Predictions of a model fitted to DFT for known or invented materials:

## SrNdMnNbO₆ in Pc
ML-r2SCAN+U results
mean electron mass: 4.9 electron masses